Output of a DFT surrogate (not first-principles results)

ML-r²SCAN run on Ga2SnGeRh2O9 (C2/m, No. 12) finished: n-type DOS effective mass = 1.17 m_e
ML-r2SCAN+rVV10 and r2SCAN run on Ag2HgSiSe4 (I-42m, No. 121) finished: maximum longitudinal g coefficient = 90 mV m/N